# Surrogate-model predictions for materials that may not exist

Task: estimate the ML-r2SCAN meta-GGA result for Re3VTa2Hf2N7 (#123).
Answer: cohesive energy 7.10 eV/atom

Task: estimate the ML-r2SCAN meta-GGA result for sodium dimolybdate (#1) (evaluated at temperature T = 300 K).
Answer: percentage contribution of tunneling to thermal conductivity 34.2